Learned estimates of DFT results for possibly hypothetical materials:

ML-r²SCAN gives a (011) slab of C2CoCr2 in Cmcm a work function of 4.42 eV. ML-HSE gives Cs4In4O15Si4 in P1 an estimated band gap of 3.54 eV. ML-r²SCAN+rVV10 predicts that Zr2TaCoSe2 in Pm-3m has a shear modulus of 69 GPa. ML-r²SCAN+rVV10 gives Al2LaO6Y in R32 (temperature: 300) a mean lattice thermal conductivity with one isotope of each element at 300 K by the Boltzmann equation in r2SCAN of 6.7 W/(m K).